Gd₄GaSnO (space group Cmcm) by ML-DFT (r2SCAN) → lowest plasma frequency 1.5 eV